Within ML-r2SCAN+rVV10, amorphous 50Y2O3·36.1ZrO2·13.9Ta2O5 (remark: a learned potential made the glass) is found to have an average number of nearest neighbors per cation of 6.42.